ML-r2SCAN+rVV10 gives amorphous Si₀.₅₂Ta₀.₄₈O₂.₂₄ (remark: a learned potential made the glass) a formation energy of -3.0 eV atom⁻¹. ML-r²SCAN gives Mn3O2Te (C2/c) a bulk modulus B0 of 65 GPa. ML-r²SCAN gives Be5PdTe6 (P42/mmc) a G of 31 GPa. ML-r²SCAN predicts that TaCoRhAl (F-43m) has a formation enthalpy of -0.7 eV atom⁻¹. ML-HSE06+SOC gives the Zn₀.₇₅Mg₀.₂₅S₀.₁₂₅Se₀.₈₇₅/In₀.₀₆₂₅Al₀.₇₅Ga₀.₁₈₇₅As heterojunction grown on InP(001) (remark: this method failed a lab check) a CBO (second layer relative to the first layer) of 0.2 eV. ML-r²SCAN predicts that the strontium copper phosphide SrCu₅P₃ (Cmcm) has a G of 47 GPa. ML-r2SCAN+rVV10 with HSE06 band edges gives Ba on Cd's site in Ag2CdSiTe2Se2 (C2) (remark: further charges may be stable) a (1+/0) thermodynamic transition level above the valence band edge of 0.1 eV. ML-r2SCAN+rVV10 gives amorphous Fe69W26Zn5 oxide (remark: a learned potential made the glass) a formation energy of -2.1 eV atom⁻¹. ML-HSE06 gives aluminum at the zinc position in magnesium mercury zinc selenide MgHgZn₂Se₄ (I4̄2m) (remark: further charges may be stable) a (1+/0) thermodynamic transition level above the valence band edge of 2.0 eV. ML-r2SCAN+rVV10 with HSE06 band edges gives a SiC₂N₄(110)/Bi₂GeO₅(110) junction, coincidence cell 2 a VBO (film relative to the substrate) of -0.5 eV. ML-r²SCAN predicts that the (111) facet of As₁₅Si₄ (I4̄3d) has a r²SCAN ΔE_ads(S) of -0.6 eV. ML-r2SCAN+U gives the aluminum niobium vanadium oxide AlNb₄V₃O₁₆ (Pmm2) a G of 89 GPa. ML-r2SCAN+rVV10 with HSE06 band edges predicts that the Ni(111)–PbWO₄(001) (scheelite type) interface has an n-type Schottky barrier height of 1.6 eV. ML-HSE06 gives amorphous Sn₀.₀₉Sb₀.₁₇Te₀.₄₇S₀.₂₇ (remark: a learned potential made the glass) a predicted bandgap energy with band tails omitted of 1.3 eV. ML-r2SCAN+rVV10 gives amorphous Si₀.₄Zn₀.₂₈Sn₀.₂₇Ga₀.₀₅O₁.₆₉₅ (remark: a learned potential made the glass) a formation energy of -2.2 eV atom⁻¹. an ML model of a learned potential predicts that amorphous Sb₀.₁₆Se₀.₇₃S₀.₁₁ has a density ρ of 4.4 g/cm^3. ML-HSE06 gives Ag on Ge's site in K2GeSe3 (P-1) (remark: further charges may be stable) a (0/1-) thermodynamic transition level above the valence band edge of 1.1 eV. ML-r2SCAN+rVV10 gives Al4Co2Si3Se8S7 (R3) (at 300 K) an isotope-pure lattice thermal conductivity (LTC) of 8 W/m-K. ML-r²SCAN gives amorphous GeO₂ (remark: a learned potential made the glass) a formation energy of -2.1 eV atom⁻¹. ML-HSE06+SOC gives Cd0.25Mg0.75Te/InSb on CdTe(001) (remark: this method failed a lab check) a VBO (first layer relative to the second layer) of -1.2 eV. ML-HSEsol predicts that the ruthenium zirconium oxide RuZrO₄ (I4₁/a) has a predicted energy band gap of 1.7 eV. ML-r²SCAN predicts that the (001) facet of ordered LiAs₀.₅P₀.₅ (P2₁/c) has an ionization potential of 3.6 eV. ML-r²SCAN predicts that Th₂W₃In intermetallic (R3̄m) has a G of 48 GPa. ML-r²SCAN gives the titanium thorium nitride Ti₇Th₆N (R3̄) a bulk modulus B0 of 78 GPa.